Estimated by a model fitted to DFT

[ML-estimated r²SCAN+rVV10] CeO₂(110) with a CoAl(110) overlayer (remark: this method failed a lab check: a work of adhesion's change between two substrates): work of separation = 1.6 J/m²
[ML-estimated r²SCAN+rVV10] WO₃(010) with a Pb(001) overlayer (remark: this method failed a lab check: a work of adhesion's change between two substrates): work of separation = 0.5 J/m²
[ML-estimated r²SCAN+rVV10] Pnma TiSi(001) on P-6m2 InSe(0001) (remark: this method failed a lab check: work of separation): work of separation = 0.7 J/m²
[ML-estimated r²SCAN+rVV10] orthorhombic Rb₂Se₃(110) grown on tetragonal CsN₃(100): work of separation = 0.4 J/m²